Approximate values from a learned model for materials that may not exist (not first-principles results)

compound & symmetry & functional & remark & result \\
\hline
amorphous Zr-Ta-P-Cu (26 at.% Ta, 20 at.% P and 6 at.% Cu, balance Zr) & - & ML-r²SCAN & a learned potential made the glass & material density 8.77 g/cc \\
trigonal YThSeSN & P3m1 & ML-HSE06, on the structure from r2SCAN & - & high-frequency dielectric constant (HSE06) 6.38 \\